# Predictions of a model fitted to DFT for known or invented materials

[ML-r²SCAN] Sr₃Ca₁₂Y₁₂Zn₂₅Au₂ (Cmmm): interband contribution to ε2 at 2 eV = 12.6